Estimated by a model fitted to DFT

Compound, Method, Remark, Work of separation [J/m²]
Ibam Ti6Ge5(011) on P63/mmc La(0001), surrogate r2SCAN+rVV10, -, 2.5
1T-PtTe2(0001) deposited on rhombohedral RbHoO2(0001), surrogate r2SCAN+rVV10, this method failed a lab check: work of separation, 0.3
cubic LaSb(100) deposited on cubic Rb2TeCl6(100), surrogate r2SCAN+rVV10, this method failed a lab check: work of separation, 0.2
Fm-3m LaTe(100) on Fd-3m LaMg2(110), surrogate r2SCAN+rVV10, -, 1
hexagonal Zn(0001) deposited on cubic BaSnO3(110), surrogate r2SCAN+rVV10, this method failed a lab check: work of separation, 1.1
tetragonal AlInAs2(100) [zincblende (110)] deposited on mullite-type Bi2Al4O9(100), surrogate r2SCAN+rVV10, -, 1.3
Pt(111) in contact with MnP-type NiSi(011), surrogate r2SCAN+rVV10, "this method has passed no lab check, and failed one on pairs that react", 4
C15 YNi2(110) deposited on cubic In2O3(110), surrogate r2SCAN+rVV10, this method failed a lab check: work of separation, 3.2
tetragonal Ti5Si4(001) deposited on tetragonal Nb4N5(100), surrogate r2SCAN+rVV10, -, 3
Pm-3m VIr3(100) on Fd-3m LaRu2(111), surrogate r2SCAN+rVV10, -, 3.6
Be(0001) in contact with BN(110) (zinc blende type), surrogate r2SCAN+rVV10, this method failed its lab check, 1.5
rock-salt TbAs(100) deposited on orthorhombic RuP2(010), surrogate r2SCAN+rVV10, this method failed a lab check: work of separation, 1.3